Ba8Tc3N (C222) | ML-r2SCAN+rVV10 | lowest plasma frequency 0.99 eV